crystal & symmetry & method & bulk resistivity times mean free path along the axis where the product is largest [×10⁻¹⁶ Ω m²] \\
\hline
YMg₈In₄ & #121 & ML-r²SCAN & 22.0 \\
Ta3WMo2 & P4/mmm & ML-r²SCAN & 8.7 \\
Lu2Pt2Ir2PdAl & P-4m2 & ML-r²SCAN & 16.8 \\
Rh₇Mg₂ & #162 & ML-r²SCAN & 14.6 \\